Rough figures, taken from calculations and perturbed at random

monoclinic HfO2 in P21/c, Ba on Hf's site next to a vacancy of O by approximate hybrid DFT (HSE06) (remark: the host may rearrange around Ba_Hf(0)) → binding energy (positive if they attract) (between neutral defects) 7.85 eV